Estimates for ideal, clean interfaces

Sn-terminated Zr2SnC(0001) covered by Cu(111)
functional: estimated r²SCAN+rVV10
remark: this method has passed no lab check, and failed one on pairs that react
reversible work per unit area to separate the interface into two free surfaces: 2.7 J/m2

Cu(111) [Fm-3m] grown on Co2MnGa(100) [Fm-3m]
functional: estimated r²SCAN+rVV10
work per unit area to separate the interface into two free surfaces: 3.5 J/m2

RuAl(110) [Pm-3m] grown on LiC(011) [Immm]
functional: estimated r²SCAN+rVV10
remark: this method failed a lab check: work of separation
work per unit area to separate the interface into two free surfaces: 2.3 J/m2

Er(0001) [P63/mmc] grown on Al(111) [Fm-3m]
functional: estimated r²SCAN+rVV10
work per unit area to separate the interface into two free surfaces: 2.6 J/m2

FeB(110) [Pnma] grown on CaAg(010) [Cmcm]
functional: estimated r²SCAN+rVV10
work per unit area to separate the interface into two free surfaces: 1.8 J/m2

P63/mmc Ti2AlN(0001) on R-3c InF3(10-14)
functional: estimated r²SCAN+rVV10
remark: this method failed a lab check: work of separation
work per unit area to separate the interface into two free surfaces: 4 J/m2

ErAs(100) [Fm-3m] grown on CaHI(001) [P4/nmm]
functional: estimated r²SCAN+rVV10
remark: this method failed a lab check: work of separation
work per unit area to separate the interface into two free surfaces: 0.4 J/m2

CaAgP(10-10) [P-62m] grown on BaAl2Te4(100) [P4/nbm]
functional: estimated r²SCAN+rVV10
work per unit area to separate the interface into two free surfaces: 0.6 J/m2

LiAlGe(110) [F-43m] grown on NaI(100) [Fm-3m]
functional: estimated r²SCAN+rVV10
work per unit area to separate the interface into two free surfaces: 0.3 J/m2

PtCoO2(01-12) [R-3m] grown on CuAl(11-2) [C2/m]
functional: estimated r²SCAN+rVV10
work per unit area to separate the interface into two free surfaces: 2.6 J/m2

Pm-3m TiIr3(110) on I4/mmm Y2BiO2(103)
functional: estimated r²SCAN+rVV10
work per unit area to separate the interface into two free surfaces: 2.2 J/m2

W2C(010) [Pbcn] grown on Cu(100) [Fm-3m]
functional: estimated r²SCAN+rVV10
work per unit area to separate the interface into two free surfaces: 3.8 J/m2

P4/mmm PdHg(110) on P63/mmc PdTe(10-10)
functional: estimated r²SCAN+rVV10
work per unit area to separate the interface into two free surfaces: 1.3 J/m2

Al(100) [Fm-3m] grown on BN(100) [F-43m]
functional: estimated r²SCAN+rVV10
remark: this method failed a lab check: work of separation
work per unit area to separate the interface into two free surfaces: 2.7 J/m2

PrCd(110) [Pm-3m] grown on TmTl(110) [Pm-3m]
functional: estimated r²SCAN+rVV10
work per unit area to separate the interface into two free surfaces: 2 J/m2

AuZn(100) [Pm-3m] grown on Ta2O5(111) [C2/c]
functional: estimated r²SCAN+rVV10
remark: this method failed a lab check: work of separation
work per unit area to separate the interface into two free surfaces: 1.1 J/m2